Estimates, from a fitted model

# ML-estimated band gap [eV]; ML-estimated dielectric constant
Zn3Mn3Lu6Sm4O24: 2.18 18
SrMg2P2O8: 7.28 7.2
Nb2Tl3.9Li0.1Se11: 1.25 20
Na2Sn1.98V0.02Hg3S8: 2.45 13
Al6ScLa13O30: 5.77 17
AgPPbS4: 2.25 25
Cs2Ba3S4 (Ibam): 3.72 11
Tl3SbO4: 2.50 15
FeV6Mo2TbO24: 2.03 13
Ga1.95Na0.01S2.99: 3.01 9
Ga1.9Cu0.21S2.79: 2.56 9
CuGa0.9In0.1Te2: 1.26 12
Eu5Si1.9Ge0.1As6: 0.85 16
GaMgGeH (P3m1): 0.90 24
Ga6In5Dy2RbS20: 2.84 11
Cs2NiO2: 2.65 7.9
Sb3Se2ClO11: 3.85 10
Ba2SiS2Se2 (P21/m): 3.42 12
Sr0.3Zn0.7F2: 8.15 7.5
KB3Sb2S10: 2.51 13
Li2SiSn3TeO12: 4.18 13
Sn4Te3Se: 0.22 140
Os0.2Si0.8S2: 1.79 6.9
W5Li4Sr3O20: 4.37 10